A machine-learned model estimated all of the following values to approximate the stated functional; they are not calculations or measurements. Some random noise has been added.

Result for a layer of Ba(110) on a substrate of rock salt-type MgO(001) with 4.7 atoms/nm² of N sandwiched between them (remark: not checked against measurements), surrogate r2SCAN level, relaxed separation work (lower of the values for leaving the impurity on the film or on the substrate): 0.0 J/m2.
With surrogate r2SCAN+rVV10, the interfacial work of separation (both surfaces relaxed, impurity retained by the one that binds it more strongly) for the Al(001)/C49-type HfSi2(111) junction incorporating F at a dose of 7.9e14 cm^-2 (remark: this method has passed no lab check, and failed one on pairs that react) is about 1.0 J/m2.
The relaxed separation work (lower of the values for leaving the impurity on the film or on the substrate) that surrogate r2SCAN+rVV10 assigns to Mg(0001) deposited over 7.0 atoms of P per square nanometre on B-ended MgB2(0001) (aluminium diboride structure) (remark: this method has passed no lab check, and failed one on pairs that react) is 1.93 J/m2.
Here the impurity-modified work of separation for NiAl(110) on N-ended Ta2N(-12-11) (ε-Fe2N structure) with 8.8 atoms/nm² of N where the two meet (remark: this method has passed no lab check, and failed one on pairs that react) is given by surrogate r2SCAN+rVV10 as 2.4 J/m2.
Density functional theory with surrogate r2SCAN+rVV10 puts the relaxed work of separation (impurity left on the energetically preferred surface) for an interface holding a sheet density of 1.3e15 O atoms per cm² between Zn(0001) and ζ-Fe2N-type W2C(101) (remark: this method has passed no lab check, and failed one on pairs that react) at 0.82 J/m2.
The surrogate r2SCAN prediction for the work of separation of an interface holding Ti at 0.20 monolayer coverage between CuAu(101) and TiSi2(010) (C49 structure) (remark: not checked against measurements) is 2.55 J/m².
Within surrogate r2SCAN, the relaxed separation work (lower of the values for leaving the impurity on the film or on the substrate) for ζ-Fe2N-type Mo2C(111) coated with Nb(110), with 1.1e15 C atoms per square centimetre at the boundary (remark: not checked against measurements) comes to 2.84 J/m².
Property: film-substrate work of separation (including relaxation, with the impurity remaining on the surface where it is more stable); system: the Ir(001)/rutile-type IrO2(101) interface after the addition of a sheet density of 1.2e15 H atoms per cm² (remark: not checked against measurements); surrogate r2SCAN value: 1.2 J/m2.
Surrogate r2SCAN predicts the work of separation for an overlayer of Pd(111) on Zr-ended ZrB2(0001) (aluminium diboride structure) with Mg at an areal density of 11.5 nm^-2 at the buried interface (remark: not checked against measurements) to be 2.68 J/m2.
